V(110) on Ga2O3(01−12) (corundum structure) was studied in ML-r2SCAN+rVV10 with HSE06 band edges, where its electron barrier equals 0.46 eV.

Within ML-r2SCAN+rVV10, a (114)-oriented surface of tetragonal lithium lanthanum yttrium germanide Li<sub>3</sub>La<sub>9</sub>Y<sub>6</sub>Ge<sub>11</sub> (space group I-4m2, #119) is found to have a surface energy of 1.17 J/m².

The (011) surface of Zr3Nb2RhB4 (space group Amm2) was studied in ML-DFT-r2SCAN, where its adsorption energy of OH by r2SCAN equals -2.41 eV.

a BiAl₀.₇₅Sc₀.₂₅O₃/BaSn₀.₂₅Ti₀.₇₅O₃ heterostructure on a (001) YAl₀.₂₅Lu₀.₇₅O₃ substrate was studied in an ML model of a dielectric-dependent hybrid + SOC (remark: this method failed a lab check), where its hole barrier from the first layer into the second equals 0.71 eV.

orthorhombic praseodymium samarium zirconium carbide PrSm<sub>3</sub>Zr<sub>4</sub>C<sub>6</sub> (space group Cmm2, #35) was studied in ML-DFT-r2SCAN, where its shear modulus equals 68 GPa.

P213 FeSi(110) on P42/mnm SnO2(100) was studied in ML-r2SCAN+rVV10 (remark: this method failed a lab check), where its work of separation equals 2.38 J/m².

the interface of Hg<sub>0.4375</sub>Cd<sub>0.5625</sub>S with AlSb on InP(001) was studied in ML-HSE06 + SOC (remark: this method failed a lab check), where its electron barrier from the first layer into the second equals 1.24 eV.

Within ML-r2SCAN+rVV10, P63/mmc V2GaC(0001) on I-42d CdSnP2(110) (remark: this method failed a lab check) is found to have a work of separation of 3.31 J/m².

monoclinic Br2 Mg3 O6 Te2 (space group C2/m, #12) was studied in ML-r2SCAN+rVV10, where its bulk modulus equals 37.4 GPa.

(SrO)<sub>0.511</sub>(SiO<sub>2</sub>)<sub>0.378</sub>(Al<sub>2</sub>O<sub>3</sub>)<sub>0.111</sub> glass was studied in an ML model of a learned potential, where its density equals 3.54 g/cm³.

triclinic sodium gallium phosphide NaGaP (space group P1, #1) was studied in ML-DFT-r2SCAN, where its hole mass equals 0.78 m_e.

A (021)-oriented surface of monoclinic Ge2 I7 Rb3 (space group P2<sub>1</sub>/c, #14) was studied in ML-r2SCAN+rVV10, where its surface energy equals 0.20 J/m².

monolayer Sb<sub>2</sub>Te<sub>3</sub> on a Pd(100) electrode was studied in ML-r2SCAN+rVV10, where its unrelaxed work of separation equals 2.36 J/m².

Within ML-HSE06 + SOC, the interface of In<sub>0.3125</sub>Ga<sub>0.6875</sub>As<sub>0.75</sub>Sb<sub>0.25</sub> with InP<sub>0.875</sub>Sb<sub>0.125</sub> on InP(110) (remark: this method failed a lab check) is found to have a hole barrier from the first layer into the second of 0.35 eV.

Within ML-DFT-HSE06, triclinic C<sub>21</sub>H<sub>48</sub>N<sub>3</sub>NaMg (space group P1, #1) is found to have an estimated band gap of 4.36 eV.

Within ML-r2SCAN+rVV10, rhombohedral Cu1 Hf1 Ir2 Li1 Sn2 Zr1 (space group R3m, #160) is found to have an estimated band gap of 0.64 eV.

An O dopant on a Cl site (O<sub>Cl</sub>) in cubic potassium cadmium chloride K<sub>6</sub>CdCl<sub>8</sub> (space group Fm-3m, #225) was studied in ML-r2SCAN with HSE06 band edges (remark: further charges may be stable), where its transition level above valence band (0/-1) equals 2.99 eV.

Within ML-r2SCAN+rVV10, monolayer HfS<sub>2</sub> on a NbSe<sub>2</sub> electrode is found to have a unrelaxed work of separation of 0.26 J/m².

a-SiO<sub>2</sub>/a-HfO<sub>2</sub> (oxide layer: 50% Li + 50% Rb) was studied in ML-DFT-r2SCAN (remark: a learned potential made the glass; this method failed a lab check; the HfO2 is largely crystalline), where its threshold shift equals -1.609 V.

Within ML-DFT-r2SCAN, trigonal zinc nickel fluoride ZnNi<sub>2</sub>F<sub>6</sub> (space group P-31m, #162) is found to have a shear modulus of 43.6 GPa.

A Mn dopant on an Y site in RbYO₂ (space group R3̄m, No. 166) was studied in ML-r2SCAN with HSE06 band edges (remark: further charges may be stable), where its transition level above valence band (0/-1) equals 3.06 eV.

Within ML-revTPSS, Y4Mg5Co2 (space group P42/mnm) is found to have an estimated band gap of 0.00 eV.

Within ML-DFT-r2SCAN, a neutral vacant O site (Va<sub>O</sub>) in monoclinic Na4 O4 S1 Te1 (space group Cc, #9) (O-rich) is found to have a formation energy of 3.36 eV.

Within ML-r2SCAN+rVV10, monoclinic lead scandium selenide PbSc<sub>2</sub>Se<sub>4</sub> (space group C2/m, #12) is found to have a mean lattice thermal conductivity with one isotope of each element at 300 K by the Boltzmann equation in r2SCAN of 1.47 W/(m K).

Sr3ThPaTl3S14 (space group P1) was studied in ML-r2SCAN+rVV10, where its hole mass equals 2.74 m_e.

Within ML-r2SCAN with hybrid band edges, amorphous Sc0.6Ga0.4O1.5 on Si (remark: a learned potential made the glass; this method failed a lab check) is found to have an electron barrier of 0.97 eV.

Within ML-r2SCAN+rVV10, monoclinic bismuth indium sulfide BiIn<sub>3</sub>S<sub>6</sub> (space group P2<sub>1</sub>/m, #11) is found to have a hole mass of 1.97 m_e.

Within ML-r2SCAN with HSE06 band edges, Hf3Ge2 on diamond(001) (remark: this method failed a lab check) is found to have an electron barrier of 3.92 eV.

A (001)-oriented surface of monoclinic yttrium molybdenum oxide Y<sub>2</sub>MoO<sub>5</sub> (space group P2/m, #10) was studied in ML-DFT-r2SCAN, where its ionization potential equals 4.19 eV.

BaRuV2O8 (space group P-3) was studied in ML-DFT-r2SCAN, where its hole mass equals 9.2 m_e.

tetragonal Mg-Ti-Pd compound Mg<sub>2</sub>TiPd<sub>3</sub> (space group P4/mmm, #123) was studied in ML-DFT-r2SCAN, where its estimated band gap equals 0.00 eV.

Within ML-r2SCAN+rVV10 with HSE06 band edges, monolayer WSSe (S side down) on Cu(100) (remark: this method failed a lab check) is found to have an electron barrier of 0.50 eV.